Surrogate-model predictions

ML-DFT-r2SCAN predicts that interstitial Mn (Mnᵢ) diffusion in ZnO (zinc oxide) (charge state +4) has a migration barrier of 1.27 eV. ML-estimated DFT-r2SCAN gives interstitial Pd (Pdᵢ) diffusion in monoclinic hafnium oxide (P2₁/c, no. 14) (charge state +2) a migration barrier of 3.66 eV. estimated DFT-r2SCAN gives interstitial Ta (Taᵢ) diffusion in Ge (germanium) (charge state +1) a migration barrier of 1.58 eV. ML-DFT-HSE06 predicts that diffusion of C-site H via C vacancies in 3C-silicon carbide (F-43m, no. 216) (charge state +1) has a migration barrier of 2.39 eV. ML-predicted DFT-r2SCAN gives W migration by the interstitial mechanism in Si (Fd-3m) (diamond-cubic, charge 0) a migration barrier of 1.97 eV. ML-predicted DFT-r2SCAN gives diffusion of Al-site Nb via Al vacancies in θ-alumina (C2/m, no. 12) (charge state -2) a migration barrier of 2.76 eV. surrogate DFT-r2SCAN predicts that S migration by the vacancy mechanism in W (Im-3m) (bcc, on W's site, paired with a vacancy of W) has a migration barrier of 1.93 eV. ML-estimated DFT-r2SCAN gives Mn migration by the interstitial mechanism in YOF (R-3m) (rhombohedral, charge +1) a migration barrier of 1.82 eV.